Estimates for ideal, clean interfaces

At the surrogate r2SCAN+rVV10 level, the Ru(0001)/TlErS2(0001) interface (remark: this method failed a lab check: work of separation) shows a work of separation of 0.95 J/m².
According to surrogate r2SCAN+rVV10, the Mo2B(101)/ZrSi2(001) interface has a work of separation of 3.97 J/m².
At the surrogate r2SCAN+rVV10 level, InTaO4(−111) (wolframite type) with an Ag(001) overlayer (remark: this method failed a lab check: a work of adhesion's change between two substrates) shows a work of separation of 0.82 J/m².
At the surrogate r2SCAN+rVV10 level, the PdCoO2(01-15)/CaS(100) interface (remark: this method failed a lab check: work of separation) shows a work of separation of 1.09 J/m².
According to surrogate r2SCAN+rVV10, Pb(111) on Li2CO3(001) (zabuyelite structure) (remark: this method failed a lab check: a work of adhesion's change between two substrates) has a work of separation of 0.31 J/m².
At the surrogate r2SCAN+rVV10 level, the Bi2Se3(0001)/AlNbO4(001) interface shows a work of separation of 0.22 J/m².
At the surrogate r2SCAN+rVV10 level, I4/mmm Mn3Ga(001) on I4/mmm NbGa3(101) shows a work of separation of 3.29 J/m².
According to surrogate r2SCAN+rVV10, the YB12(111)/Ba5Sb4(201) interface (remark: this method failed a lab check: work of separation) has a work of separation of 1.68 J/m².
At the surrogate r2SCAN+rVV10 level, the ScGe(001)/KI(100) interface (remark: this method failed a lab check: work of separation) shows a work of separation of 0.49 J/m².
At the surrogate r2SCAN+rVV10 level, P63/m Si3N4(10-10) on R-3m Ba3As2O8(0001) shows a work of separation of 1.77 J/m².
According to surrogate r2SCAN+rVV10, the V3Si(111)/Pd2Si(0001) interface has a work of separation of 4.73 J/m².
At the surrogate r2SCAN+rVV10 level, ThO2(110) (fluorite type) with an Os(0001) overlayer (remark: this method failed a lab check: a work of adhesion's change between two substrates) shows a work of separation of 1.11 J/m².
According to surrogate r2SCAN+rVV10, the LaZn(110)/Er(10-10) interface has a work of separation of 2.05 J/m².
At the surrogate r2SCAN+rVV10 level, P4/mmm NbRu(110) on I4/mmm ZrAl3(001) shows a work of separation of 3.91 J/m².
According to surrogate r2SCAN+rVV10, the ZrOS(100)/PbS(100) interface has a work of separation of 1.16 J/m².
According to surrogate r2SCAN+rVV10, the HfN(100)/TaSi2(10-10) interface has a work of separation of 2.8 J/m².
According to surrogate r2SCAN+rVV10, the AlSb(110)/RuTe2(110) interface has a work of separation of 1.19 J/m².
According to surrogate r2SCAN+rVV10, the TaAs2(20-1)/Na2Se(110) interface (remark: this method failed a lab check: work of separation) has a work of separation of 0.7 J/m².
According to surrogate r2SCAN+rVV10, the AgScO2(0001)/Ag2SO4(011) interface has a work of separation of 1.21 J/m².
At the surrogate r2SCAN+rVV10 level, the RbDyO2(0001)/zinc-blende BN(110) interface shows a work of separation of 0.38 J/m².
At the surrogate r2SCAN+rVV10 level, P6/mmm YGa2(0001) on R-3 Y6WO12(10-11) (remark: this method failed a lab check: work of separation) shows a work of separation of 1.9 J/m².
At the surrogate r2SCAN+rVV10 level, Pm-3m CsPbF3(100) on P213 RuSi(100) shows a work of separation of 0.89 J/m².
At the surrogate r2SCAN+rVV10 level, Fm-3m NiSi2(111) on R3m Ga3PO7(11-20) (remark: this method failed a lab check: work of separation) shows a work of separation of 2.08 J/m².
At the surrogate r2SCAN+rVV10 level, P42/n Nb3Si(100) on Fd-3m YNi2(100) shows a work of separation of 3.85 J/m².
At the surrogate r2SCAN+rVV10 level, the MgS(100)/Ar(100) interface shows a work of separation of 0.16 J/m².
At the surrogate r2SCAN+rVV10 level, the Sc2C(0001)/HfO2(010) [Pbca] interface (remark: this method failed a lab check: work of separation) shows a work of separation of 2.8 J/m².
At the surrogate r2SCAN+rVV10 level, the MnPt(001)/tetragonal MoO2(100) interface shows a work of separation of 2.34 J/m².
At the surrogate r2SCAN+rVV10 level, P4/mmm FePt(001) on Cmcm SrSn(001) shows a work of separation of 2.24 J/m².
At the surrogate r2SCAN+rVV10 level, the Na(110)/Ba5Ta4O15(0001) interface (remark: this method failed a lab check: work of separation) shows a work of separation of 0.77 J/m².
At the surrogate r2SCAN+rVV10 level, the Pd3P2S8(0001)/Li2CeN2(0001) interface shows a work of separation of 0.37 J/m².
At the surrogate r2SCAN+rVV10 level, the Ti3AlC2(0001)/TlCl(110) interface (remark: this method failed a lab check: work of separation) shows a work of separation of 1.84 J/m².
According to surrogate r2SCAN+rVV10, the Pd3Sn(111)/tetragonal YSi2(103) interface has a work of separation of 2.48 J/m².